{"formula": "hexagonal lead iodide (0001) [4H polytype] grown on NaCl-type terbium nitride (100)", "xc": "ML-r²SCAN+rVV10 with HSE06 band edges", "remark": "4f levels left out", "valence band step from TbN to PbI2 [eV]": -2.3}
{"formula": "cubic lithium bromide (100) grown on tetragonal InGaSb2(001) [zincblende (100)]", "xc": "ML-r²SCAN+rVV10 with HSE06 band edges", "valence band step from InGaSb2 to LiBr [eV]": -3.2}
{"formula": "tetragonal tin(IV) fluoride (001) grown on tetragonal AgLaOS(001)", "xc": "ML-r²SCAN+rVV10 with HSE06 band edges", "valence band step from AgLaOS to SnF4 [eV]": -5.1}
{"formula": "cubic indium arsenide (110) grown on hexagonal potassium antimonide (0001)", "xc": "ML-r²SCAN+rVV10 with HSE06 band edges", "valence band step from K3Sb to InAs [eV]": -0.5}
{"formula": "tetragonal zinc tin phosphide (100) grown on trigonal cadmium metaarsenate (10-11)", "xc": "ML-r²SCAN+rVV10 with HSE06 band edges", "valence band step from CdAs2O6 to ZnSnP2 [eV]": 3.2}
{"formula": "tetragonal cesium azide (112) grown on cubic antiperovskite Sr3BiN(110)", "xc": "ML-r²SCAN+rVV10 with HSE06 band edges", "valence band step from Sr3BiN to CsN3 [eV]": -4.2}
{"formula": "cubic silver hexafluoroantimonate (100) grown on tetragonal terbium phosphate (110)", "xc": "ML-r²SCAN+rVV10 with HSE06 band edges", "remark": "4f levels left out", "valence band step from TbPO4 to AgSbF6 [eV]": -0.1}
{"formula": "orthorhombic Ba3P4(010) grown on rhombohedral indium monoselenide (0001)", "xc": "ML-r²SCAN+rVV10 with HSE06 band edges", "valence band step from InSe to Ba3P4 [eV]": 0.9}
{"formula": "α-CaF2(110) grown on monoclinic hafnium triselenide (001)", "xc": "ML-r²SCAN+rVV10 with HSE06 band edges", "valence band step from HfSe3 to CaF2 [eV]": -3.0}
{"formula": "cubic aluminum phosphide (110) grown on tetragonal copper indium diselenide (101)", "xc": "ML-r²SCAN+rVV10 with HSE06 band edges", "valence band step from CuInSe2 to AlP [eV]": -0.7}
{"formula": "tetragonal AlInAs2(112) [zincblende (110)] grown on antifluorite potassium sulfide (110), coincidence cell 2", "xc": "ML-r²SCAN+rVV10 with HSE06 band edges", "valence band step from K2S to AlInAs2 [eV]": 1.8}
{"formula": "Fm-3m AgBr(100) on P63/mmc MoTe2(0001)", "xc": "ML-r²SCAN+rVV10 with HSE06 band edges", "valence band step from MoTe2 to AgBr [eV]": -0.4}